compound & symmetry & system & theory & remark & result \\
\hline
hexagonal In1 La3 Mn1 S7 & P6$_3$, hexagonal & (11$\bar{2}$0) face & ML-r2SCAN & - & surface energy γ 0.7 J/m² \\
trigonal Ag1 Sc1 Se2 & P3m1, trigonal & antisite Ag on the Se sublattice (AgSe) & ML-DD-RSH-CAM & further charges may be stable & (0/+) charge transition level above the VBM 1.7 eV \\
zircon-type ZrSiO$_4$ & - & substitutional N on the O site (NO) & ML-r2SCAN with HSE06 band edges & further charges may be stable & (−/0) charge transition level above the VBM 2.5 eV \\
amorphous S43Pb22La21Zr14 oxide & - & - & ML-r2SCAN & a learned potential made the glass & static k value 14 \\
rhombohedral Cr3 Mn1 S11 Sr2 V2 & R$\bar{3}$m, rhombohedral & - & ML-r2SCAN & - & compression modulus 67 GPa \\
ReO3-type ScF$_3$(100)/orthorhombic MoO$_3$(100) interface & - & - & ML-r2SCAN+rVV10 with HSE06 band edges & - & valence band offset of ScF$_3$ with respect to MoO$_3$ -1.7 eV \\
NbC(100)/MoSi$_2$N$_4$ monolayer & - & - & ML-r2SCAN+rVV10 & - & unrelaxed work of adhesion 0.5 J/m² \\
rhombohedral Be18 C7 Li1 N7 Zn3 & R$\bar{3}$m, rhombohedral & (01$\bar{1}$2) face & ML-r2SCAN & - & E$_{vac}$ − E$_{VBM}$ 3.5 eV \\
Y2Zn2GeSO10 & P-1 & - & ML-r2SCAN & - & electron effective mass m* 0.5 mₑ \\
a-Ca$_{0.6}$Hf$_{0.4}$O$_{1.4}$ deposited on GaN & - & - & ML-r2SCAN with hybrid band edges & a learned potential made the glass; this method failed a lab check & conduction band offset (Ca$_{0.6}$Hf$_{0.4}$O$_{1.4}$ relative to GaN) 1.6 eV \\
tetragonal Al10 Ge9 Hf1 Na2 O40 Tl8 & P$\bar{4}$, tetragonal & - & ML-HSE06 & - & static dielectric constant κ 12 \\
cubic Y1 Zn1 & Pm$\bar{3}$m, cubic & (110) face & an ML model of the study of adsorption in HSE06+D4 (starting from r2SCAN's structures) & - & E$_{ads}$ of HCOO (HSE06+D4) -3.8 eV \\
B2CSe & I-42d & - & ML-r2SCAN & without LO-TO splitting & ω$_{max}$(Γ) 1045 1/cm \\
orthorhombic Ba1 Ge4 O24 Pb7 Zr4 & Fmm2, orthorhombic & (111) face & ML-r2SCAN & - & surface energy γ 1.0 J/m² \\
rhombohedral Ge3 Mo4 Si1 & R3, rhombohedral & - & ML-r2SCAN & - & intrinsic resistivity at 300 K 91 μΩ-cm \\
Ra3SrGe2O6 & P1 & - & ML-r2SCAN and HSE06 & - & static dielectric constant κ 17 \\
monoclinic Ga2 Ru1 S1 Se3 & P2$_1$/c, monoclinic & - & ML-r2SCAN+rVV10 & - & estimated band gap 1.0 eV \\
junction between LaScO$_3$ and Ca$_{0.5}$Sr$_{0.5}$ZrO$_3$, strained to PbSnO$_3$ (001) & - & - & an ML model of a dielectric-dependent hybrid + spin-orbit coupling & this method failed a lab check & conduction band offset of Sr$_{0.5}$Ca$_{0.5}$ZrO$_3$ with respect to LaScO$_3$ -0.7 eV \\
rhombohedral Bi2 K1 O6 Sb1 & R3, rhombohedral & - & ML-r2SCAN & - & effective mass of a hole (m*$_h$) 5 mₑ \\
monoclinic Be2 Ge1 N2 O1 & Cc, monoclinic & (010) face & ML-r2SCAN & - & E$_{vac}$ − E$_{VBM}$ 6.3 eV \\
orthorhombic B4 La1 Pu1 Si2 W2 & Amm2, orthorhombic & (110) face & ML-LDA & - & work function φ 4.0 eV \\
Mo$_{0.8}$Hf$_{0.2}$ amorphous alloy & - & - & ML-r2SCAN & a learned potential made the glass; the modulus is about 15% above a fully relaxed glass's & elastic modulus (E) 138 GPa \\
La2ScZn4BiH4O12 & P1 & - & ML-r2SCAN+U & - & compression modulus 94 GPa \\
a-Ta$_2$O$_5$-MgO-Al$_2$O$_3$ (27.9 mol% Ta$_2$O$_5$ and 19.1 mol% Al$_2$O$_3$, balance MgO) & - & - & ML-HSE06 & a learned potential made the glass & estimated E$_{gap}$ (incl. tail states) 5.0 eV \\